Learned estimates of DFT results for possibly hypothetical materials (not simulated directly):

According to ML-DFT (r2SCAN), the crystalline Hf3V–amorphous ZrO2 interface (remark: a learned potential made the glass; this method failed a lab check) has an effective work function (EWF) of 3.59 eV.

At the ML-DFT (r2SCAN) level, the largely disordered LuPt–amorphous Al2O3 interface (remark: a learned potential made the glass; this method failed a lab check) shows an effective work function (EWF) of 3.57 eV.

At the ML-DFT (r2SCAN) level, the Sn3Au–amorphous HfO2 interface (remark: a learned potential made the glass; this method failed a lab check) shows an effective work function (EWF) of 4.27 eV.

According to ML-DFT (r2SCAN), crystalline Zr3Mg on amorphous ZrO2 with 7 O/nm² between them (remark: a learned potential made the glass; this method failed a lab check) has an effective work function (EWF) of 3.49 eV.

At the ML-DFT (r2SCAN) level, largely disordered Os3Ca on amorphous ZrO2 (remark: a learned potential made the glass; this method failed a lab check) shows an effective work function (EWF) of 3.73 eV.

According to ML-DFT (r2SCAN), the crystalline Mo3Be–amorphous HfO2 interface (remark: a learned potential made the glass; this method failed a lab check) has an effective work function (EWF) of 4.01 eV.

At the ML-DFT (r2SCAN) level, the IrRe–amorphous HfSiO4 interface (remark: a learned potential made the glass; this method failed a lab check) shows an effective work function (EWF) of 4.79 eV.

At the ML-DFT (r2SCAN) level, the Pb3Ru–amorphous ZrO2 interface (remark: a learned potential made the glass; this method failed a lab check) shows an effective work function (EWF) of 4.16 eV.

At the ML-DFT (r2SCAN) level, crystalline WN on amorphous HfSiO4 (remark: a learned potential made the glass; this method failed a lab check) shows an effective work function (EWF) of 4.51 eV.

At the ML-DFT (r2SCAN) level, the crystalline TaC–amorphous Al2O3 interface (remark: a learned potential made the glass; this method failed a lab check) shows an effective work function (EWF) of 3.80 eV.

At the ML-DFT (r2SCAN) level, the LuCa–amorphous HfO2 interface (remark: a learned potential made the glass; this method failed a lab check) shows an effective work function (EWF) of 3.24 eV.

At the ML-DFT (r2SCAN) level, V3Ru on amorphous ZrO2 (remark: a learned potential made the glass; this method failed a lab check) shows an effective work function (EWF) of 4.02 eV.

At the ML-DFT (r2SCAN) level, the CdSi3–amorphous HfO2 interface (remark: a learned potential made the glass; this method failed a lab check) shows an effective work function (EWF) of 3.71 eV.

At the ML-DFT (r2SCAN) level, the Ta3Re–amorphous SiO2 interface (remark: a learned potential made the glass; this method failed a lab check) shows an effective work function (EWF) of 4.01 eV.

At the ML-DFT (r2SCAN) level, Co3Ag on amorphous HfO2 (remark: a learned potential made the glass; this method failed a lab check) shows an effective work function (EWF) of 4.06 eV.

At the ML-DFT (r2SCAN) level, the HfTi–amorphous HfO2 interface (remark: a learned potential made the glass; this method failed a lab check) shows an effective work function (EWF) of 3.55 eV.

At the ML-DFT (r2SCAN) level, the MoSr–amorphous Al2O3 interface, with 7 O/nm² at the interface (remark: a learned potential made the glass; this method failed a lab check) shows an effective work function (EWF) of 3.23 eV.

At the ML-DFT (r2SCAN) level, the LaPt–amorphous HfO2 interface (remark: a learned potential made the glass; this method failed a lab check) shows an effective work function (EWF) of 3.39 eV.

At the ML-DFT (r2SCAN) level, the BiLa–amorphous SiO2 interface (remark: a learned potential made the glass; this method failed a lab check) shows an effective work function (EWF) of 3.17 eV.

At the ML-DFT (r2SCAN) level, MgCa on amorphous HfSiO4 (remark: a learned potential made the glass; this method failed a lab check) shows an effective work function (EWF) of 3.63 eV.

At the ML-DFT (r2SCAN) level, crystalline Ni3Pt on amorphous ZrO2 with 2 O/nm² between them (remark: a learned potential made the glass; this method failed a lab check) shows an effective work function (EWF) of 5.01 eV.

At the ML-DFT (r2SCAN) level, the crystalline MoTiN2–amorphous HfO2 interface (remark: a learned potential made the glass; this method failed a lab check) shows an effective work function (EWF) of 3.83 eV.

At the ML-DFT (r2SCAN) level, the Sr–amorphous HfSiO4 interface (remark: a learned potential made the glass; this method failed a lab check) shows an effective work function (EWF) of 3.63 eV.

At the ML-DFT (r2SCAN) level, the crystalline MoOs–amorphous ZrO2 interface, with 4.5 O/nm² at the interface (remark: a learned potential made the glass; this method failed a lab check) shows an effective work function (EWF) of 4.55 eV.